compound & symmetry & case & method & remark & result \\
\hline
HgPd(GdO$_3$)$_2$ & R$\bar{3}$ & - & ML-r2SCAN+rVV10 & - & predicted band gap 1.39 eV \\
I4/m Ti4O5(101) on C2/c BiVO4(010), fit 3 & - & - & ML-r2SCAN+rVV10 with HSE06 band edges & this method failed a lab check & n-type barrier height 0.38 eV \\
amorphous In60Si18Nb15Sn7 oxide & - & - & ML-r2SCAN+rVV10 & a learned potential made the glass & ρ 5.73 g/cm^3 \\
Hg16AsP7Cl16 & Cmcm & - & ML-r2SCAN+rVV10 & - & m$_e$* 0.40 m_e \\
Ga$_3$Rh & Pm$\bar{3}$n & neutral missing Ga atom, Ga-rich regime & ML-r²SCAN & - & E$_f$ 0.66 eV \\
Tb$_3$CuSiSe$_7$ & P6$_3$ & Mg at the Cu position & ML-r2SCAN with HSE06 band edges & further charges may be stable; 4f levels left out & ε(+1/0) − E$_v$ 2.32 eV \\
FeB$_4$/SiGe (110) Schottky contact & - & - & ML-r²SCAN & - & energy per unit interface area 1.43 J/m2 \\
tetragonal MgSiAs$_2$ (100) covered by orthorhombic AlGaN$_2$ (010) [wurtzite (10-10)] & - & - & ML-r2SCAN+rVV10 with HSE06 band edges & - & valence band offset E$_v$(AlGaN$_2$) − E$_v$(MgSiAs$_2$) -1.87 eV \\